Properties predicted by machine learning for known or invented materials (not calculations).

Sc3Ga2Ag (R3) was studied in ML-r²SCAN, where its C44 equals 39 GPa.

Within ML-r²SCAN, Ag15 Hf4 Ir21 Mg1 Zn3 (Fm-3m) is found to have an imaginary part of the interband dielectric function at 1.25 eV of 33.

Within ML-r²SCAN, Al3 Si1 Ti1 V11 (Cm) is found to have a volume magnetization μ0M of 0.04 T.

Ca7Si7Ge8C (P3m1) was studied in ML-r²SCAN, where its Debye characteristic temperature from the first moment of the phonon spectrum equals 420 K.

A missing Hf atom (V_Hf) in Hf1 O8 Si3 (P-1) was studied in ML-r2SCAN with HSE06 band edges (remark: further charges may be stable), where its transition level ε(-/0) measured down from the CBM equals 4.9 eV.

Al1 As8 Ga7 (F-43m) (at 300 K) was studied in ML-r2SCAN+rVV10, where its lattice thermal diffusivity αL equals 21 mm²/s.

Within ML-r²SCAN, dolomite-type CaSn(BO3)2 is found to have an ionic permittivity of 5.

Ag2CdGeSe4 (I-42m) was studied in ML-r2SCAN with spin–orbit coupling, where its hole-band spin splitting equals 0.6 meV.